Estimates from a network trained on simulations for materials that may not exist (not first-principles results)

Calculations on Pb2Na2S3 [I213, #199] with ML-HSE06 yield a predicted E_gap of 1.92 eV.
Calculations on the (20-1) Pd4Mn surface [P2/m, #10] with ML-RPBE yield a RPBE ΔE_ads(*C) of 2.16 eV.